Properties predicted by machine learning for real and hypothetical materials (not simulated directly)

We ran ML-DFT-r2SCAN on Ba3SrTc2N6 (P-3m1) and found that its electron band mass is 1.68 m_e.

We ran ML-DFT-r2SCAN on ZnAl2SnO6 (P21) and found that its ε_∞ is 3.61.

We ran ML-r2SCAN+rVV10 on rhombohedral AlSn2Bi (R3m) and found that its G is 19.0 GPa.

When the (10-11) face of rhombohedral RbErTe2 (R-3m) (from the bulk band edges) is calculated with ML-DFT-HSE06 (remark: 4f levels left out), the valence band maximum below the vacuum level is 4.29 eV.

When a-Si0.87Na0.13Ox is calculated with ML-r2SCAN+rVV10 (remark: a learned potential made the glass), the Young's modulus (Y) is 63 GPa.

When Cr2AlC (10-10) on top of Th2N2Te (103) is calculated with ML-r2SCAN+rVV10 with HSE06 band edges (remark: this method failed a lab check), the n-type SBH is 1.01 eV.

We ran ML-r2SCAN+rVV10 on trigonal Rh6O (P-31c) and found that its G is 107 GPa.

When the Os (0001)/1L-PtS2 contact is calculated with ML-r2SCAN+rVV10, the unrelaxed work of adhesion is 1.91 J/m².

We ran ML-DFT-r2SCAN on tetragonal MnFe14Cu (P4/mmm) and found that its plasma energy ħω_p is 4.77 eV.

When Be2Al3BS8 (P-4) is calculated with ML-DFT-r2SCAN, the bulk modulus K is 71 GPa.

When a-Sn0.73Ga0.27O1.87 is calculated with ML-r2SCAN+rVV10 (remark: a learned potential made the glass), the mass density is 6.32 g cm⁻³.

We ran ML-r2SCAN+rVV10 with HSE06 band edges on the Ti_{i} defect in monoclinic Li2TiGeSe2S3 (P2_1/m) (remark: further charges may be stable) and found that its (+1/0) thermodynamic transition level above the valence band edge is 1.10 eV.

When triclinic Na2Ac2TcN2O10 (P-1) is calculated with ML-DFT-r2SCAN, the static dielectric constant κ is 12.0.

We ran ML-DFT-r2SCAN on monoclinic La2RhCu2 (C2/m) and found that its bulk modulus K is 65 GPa.

We ran ML-DFT-r2SCAN on an Au3Ta gate electrode on amorphous Al2O3 (remark: a learned potential made the glass) and found that its unrelaxed W_sep is 0.76 J/m².

We ran ML-HSE06, on the structure from r2SCAN+U on MgNiSi2O6 (Cc) and found that its ε_∞ is 2.83.

When orthorhombic Ca3Pd2Zn2 (Pbcm) is calculated with ML-DFT-r2SCAN, the enthalpy of formation is -0.57 eV/atom.

When monoclinic W5SbO18(NO2) (Cm) is calculated with ML-r2SCAN+U and HSE06, the static dielectric constant κ is 32.2.

We ran ML-r2SCAN with HSE06 band edges on a TaMoN contact on ZnS (110) (remark: this method failed a lab check) and found that its n-type SBH is 1.26 eV.

When Pb2MgCl6 (I-42m) is calculated with ML-r2SCAN+rVV10, the enthalpy of formation is -1.66 eV/atom.

When a-Se0.42Sb0.39Te0.19 is calculated with ML-r2SCAN+rVV10 (remark: a learned potential made the glass), the mass density is 5.42 g cm⁻³.

When amorphous B47Zn33Sr20 oxide is calculated with ML-r2SCAN with HSE06's shift (remark: a learned potential made the glass; this method failed a lab check), the predicted Tauc gap is 4.53 eV.

We ran ML-HSE06+SOC on the interface of GaN with Mg0.125Cd0.25Zn0.625O grown on GaN(0001) (remark: this method failed a lab check) and found that its conduction band offset of Mg0.125Cd0.25Zn0.625O with respect to GaN is -0.77 eV.

When the (010) surface of Cs2RbFe(CAs)6 (P21/c) (from the bulk band edges) is calculated with ML-DFT-HSE06, the valence band maximum below the vacuum level is 5.02 eV.

When MgS0.1875Se0.8125/In0.375Ga0.625As0.875Sb0.125 on InAs(001) is calculated with ML-HSE06+SOC (remark: this method failed a lab check), the conduction band offset of In0.375Ga0.625As0.875Sb0.125 with respect to MgS0.1875Se0.8125 is -1.18 eV.

When the (20-1) face of orthorhombic Sc4Bi3Te (Cmmm) is calculated with ML-r2SCAN+rVV10, the surface energy σ is 0.67 J/m².

When Cr2TcSi2 (I422) is calculated with ML-DFT-r2SCAN, the predicted band gap E_g is 0.00 eV.

We ran ML-HSE06+SOC on Al0.9375Ga0.0625Sb/GaAs0.125Sb0.875 on GaAs0.3125Sb0.6875(001) (remark: this method failed a lab check) and found that its conduction band offset of GaAs0.125Sb0.875 with respect to Al0.9375Ga0.0625Sb is -0.25 eV.

When tetragonal BaSr4Ca11O16 (I4/mmm) (at T = 300 K) is calculated with ML-DFT-r2SCAN, the monoisotopic lattice thermal conductivity is 4.4 W/(m·K).

We ran ML-r2SCAN+U+rVV10 on monoclinic Rb2O3F3 (Cm) and found that its electron band mass is 10.3 m_e.

When Na4Al3Si3O12Br (P-43n) is calculated with ML-DFT-r2SCAN, the bulk modulus K is 62 GPa.

We ran ML-DFT-r2SCAN on Sn5TiNi6 (Immm) and found that its predicted band gap E_g is 0.00 eV.